## SiTiON glass (19.9 at.% Si, 15.6 at.% Ti, 51.6 at.% O and 12.9 at.% N)
an ML model of a learned potential results
density: 3.09 g/cm³